Estimates, from a fitted model

# ML-estimated characteristic Debye temperature [kelvins]; ML-estimated Young's modulus [GPa]; ML-estimated melting point T_m [K]; ML-estimated ΔH_f [eV/atom]
Ge0.2C0.8N2: 370, 37.0, 562, 0.35
hexagonal Yb0.13Ca0.87Pd2Al3 (P6/mmm, no. 191): 387, 141, 1569, -0.76
InAu2: 157, 70, 857, -0.16
La3(Si3Ru4)2: 379, 206, 1963, -0.74
BeNa2S2: 385, 51, 1246, -1.3
BaMn2Se2O: 233, 65, 1545, -1.7
GeB2W5: 404, 394, 2577, -0.20
TiHgBi2Pd2: 177, 74, 972, -0.38
NdB2Ru: 413, 216, 2081, -0.58
Ru0.947Pt0.053: 521, 462, 2407, 0.02
rhombohedral MnZr0.15Hf0.85Se3 (R-3, no. 148): 209, 61, 1522, -1.2
tetragonal LaPt3As (P4/nmm, no. 129): 208, 130, 1676, -1.0
Pr0.27La2.73Ni1.89Sn7: 248, 93, 1366, -0.69
NbIr2Ga2: 254, 195, 1693, -0.53
LuNaW2O8: 315, 105, 1523, -2.7
Eu0.2Gd1.8O3: 377, 158, 2421, -3.8
TiCoSb0.85Ge0.15: 417, 196, 1713, -0.63
Zr4Mn2O: 307, 154, 1728, -0.9
SrInEu2: 150, 32.9, 1123, -0.39
Ag5Si: 229, 91, 1002, 0.04
IrSiP: 449, 312, 1822, -0.71
In0.2C0.8: 447, 174, 1660, 0.34
Ba3Co2Cl2O5: 264, 79, 1426, -2.3
Ca2S2O7: 433, 72, 1314, -2.5
LiBPt2.98H0.02: 257, 158, 1468, -0.44
GdPtC: 277, 155, 2033, -0.74
hexagonal LaRh3Ga2 (P6/mmm, no. 191): 388, 198, 1929, -0.8
Ge3.9Nb18.36Ru5.7Ta2.04: 381, 266, 2145, -0.35
LaPdGe3: 278, 110, 1374, -0.73
W7Ta3: 340, 329, 3294, -0.08
Ca2Pd2Sn (Fdd2): 233, 68, 1269, -0.8
orthorhombic AuGe (Imma, no. 74): 180, 77, 675, 0.00